Surrogate-model predictions

## HfZrO4 in Pc, Na_Zr-Te_O complex, an ordered alloy
surrogate HSE06 results
remark: shallow levels aren't counted
+4/+3 ionization level above the VBM: 0.77 eV

## BN in F-43m, one Zr atom in place of a host B atom directly beside the Mo-on-B substitution
ML-predicted HSE06 results
remark: shallow levels aren't counted
transition level for -1/-2 relative to the VBM: 5.59 eV

## α-quartz SiO2, nearest-neighbor pair of P substituting for Si and Ca replacing a Si atom
surrogate HSE06 results
remark: shallow levels aren't counted
+2/+1 charge-state transition energy above the VBM: 0.51 eV

## beta-Ga2O3 in C2/m, As on O's site next to interstitial vanadium (V, which isn't a vacancy)
ML-estimated HSE06 hybrid DFT results
remark: shallow levels aren't counted
transition level above valence band (+4/+2): 1.39 eV

## 4H-SiC, nearest-neighbor pair of a Cr_i interstitial and interstitial carbon
ML-predicted HSE06 results
remark: shallow levels aren't counted
ε(+2/+1) above the valence band maximum: 0.93 eV

## wurtzite AlN, V_N-Co_i pair
estimated HSE06 results
remark: shallow levels aren't counted
transition level above valence band (+2/+1): 2.81 eV

## bixbyite Y2O3, C on Y's site next to F on O's site
surrogate HSE06 results
remark: shallow levels aren't counted
ε(+2/0) above the valence band maximum: 3.83 eV

## monoclinic ZrO2, complex of Ba at a Zr site and Ca substituting for Zr
surrogate HSE06 results
remark: shallow levels aren't counted
transition level above valence band (0/-2): 1.53 eV

## InGaZnO4 in P2/m, substitutional Ag on the Zn site adjacent to the Al-on-Ga substitution, an ordered alloy
estimated HSE06 results
remark: shallow levels aren't counted
ε(+1/0) − E_V: 0.28 eV

## monoclinic HfO2 in P21/c, interstitial Cu next to interstitial vanadium (V, which isn't a vacancy)
ML-predicted HSE06 hybrid DFT results
remark: shallow levels aren't counted
transition level above valence band (+1/0): 4.45 eV

## zinc-blende SiGe in F-43m, As_Ge-V_Ge complex, an ordered alloy
ML-estimated HSE06 results
remark: shallow levels aren't counted
transition level above valence band (+1/0): 0.16 eV

## theta-Al2O3 in C2/m, B on Al's site next to Mg on Al's site
ML-HSE06 results
remark: shallow levels aren't counted
ε(0/-1) referenced to the valence band edge: 1.27 eV

## hafnon, HfSiO4, substitutional Be on the Si sublattice next to substitutional Ta on the Si sublattice
estimated HSE06 results
remark: shallow levels aren't counted
-1/-2 level, VBM-referenced: 6.24 eV

## wurtzite ZnO, one Cd atom in place of a host Zn atom next to the Sn_Zn substitutional defect
ML-estimated HSE06 results
remark: shallow levels aren't counted
location of ε(+2/+1) above the valence band edge: 2.32 eV

## ZB GaAs, K occupying one Ga site adjacent to Ga on the As sublattice
estimated HSE06 results
remark: shallow levels aren't counted
ε(+2/+1) referenced to the valence band edge: 0.08 eV

## diamond, nearest-neighbor pair of a Ni atom at an interstitial site and a Si atom occupying a C site
ML-predicted HSE06 results
remark: shallow levels aren't counted
ε(+1/0) − E_V: 2.17 eV